{"compound": "cubic SrSe (100)/rhombohedral Ga2O3 (10-11) interface", "method": "ML-r2SCAN+rVV10 with HSE06 band edges", "valence band offset ΔEv (positive if lower in the substrate) [eV]": 2.7}
{"compound": "orthorhombic Ca3Cu2Zn9", "space_group": "Immm", "method": "ML-r²SCAN", "bare plasma frequency ωpl [eV]": 4.8}
{"compound": "orthorhombic Y2Te3", "space_group": "Fddd", "system": "(100) surface", "method": "an ML model of the study of adsorption in HSE06+D4 (starting from r2SCAN's structures)", "CO adsorption energy (HSE06+D4) [eV]": -0.7}
{"compound": "orthorhombic Ta4CrFe2Mo", "space_group": "Pnma", "system": "(121) surface", "method": "ML-r²SCAN", "specific surface energy [J m-2]": 2.9}